To the reader: each result here is what a machine-learned model estimates the named functional would give, not a calculation or measurement. Some random noise has been added.

In the case of a vacancy–Cd defect pair (VGe–CdGe) in zinc-blende SiGe (an ordered alloy), the pairing energy (neutral defects, energy cost of separating the pair) from ML-estimated HSE06 is 2.17 eV.
As for a cluster of one In and two Ga substituted next to a vacancy in α-Ge (remark: all defects neutral), the total binding energy with ML-estimated HSE06 comes out at 1.9 eV.
ML-estimated HSE06 predicts the pair binding energy (energy cost of separating the pair) for neutral pair from neutral constituents for Na on Ge's site next to interstitial N in zinc-blende SiGe (F-43m, an ordered alloy) to be about 2.5 eV.
For the hydrogen–chlorine complex (H_i–Cl_Si) in Si, the ML-estimated HSE06 binding energy (positive if they attract) (between neutral defects) is about 2.2 eV.
For the binding energy (positive if they attract) (between neutral defects) for Fe on Si's site next to Ti on Si's site in diamond cubic Si (Fd-3m), the ML-estimated HSE06 value is 1.28 eV.
At the ML-estimated HSE06 level, the neutral-interstitial binding energy for B at an interstitial site trapped by a vacancy whose nearest neighbours include three S in diamond-cubic Ge (Fd-3m) is 2.1 eV.
For Br on Ge's site next to interstitial H in zinc-blende SiGe (F-43m, an ordered alloy), the binding energy Eb (neutral pair from neutral constituents, energy released on pairing) expected from ML-estimated HSE06 is about 2.0 eV.
Method: ML-estimated HSE06; property: binding energy (positive if they attract) (between neutral defects); structure: a pair made of a sulfur interstitial and a substitutional sodium impurity at the silicon site in zinc-blende SiGe (ordered alloy structure); value: 2.7 eV.
The total vacancy-dopant binding energy for a dopant-vacancy complex of composition BiMg2V in diamond cubic silicon (Fd-3m, #227) (remark: all defects neutral), according to ML-estimated HSE06, is about 5.69 eV.
With ML-estimated HSE06, the E$_{b}$ (isolated defects minus complex) for neutral defects for a Cr-on-Ge substitution complexed with Zn in an interstitial position in zinc-blende Si$_{0.5}$Ge$_{0.5}$ (an ordered alloy) is 1.94 eV.
Checked the ML-estimated HSE06 binding energy (positive if they attract) (between neutral defects) for the hydrogen–zinc complex (H_Ge–Zn_i) in zincblende Si0.5Ge0.5 (an ordered alloy) and got 3.9 eV.
For the C-Fe pair (C_Ge–Fe_i) in zinc-blende SiGe (alloy with ordered site occupancy), the E_b (positive means attraction) for neutral defects expected from ML-estimated HSE06 is 0.7 eV.
The ML-estimated HSE06 number for the Eb for neutral pair from neutral constituents (isolated defects minus complex) of In_Si–Ag_Si in diamond cubic Si is 1.0 eV.
For an extra Cr atom between lattice sites bound to a vacancy decorated with three B on adjacent substitutional sites in diamond-cubic Ge (Fd-3m) (remark: all defects neutral), we find the ML-estimated HSE06 interstitial-to-cluster binding energy to be 4.1 eV.
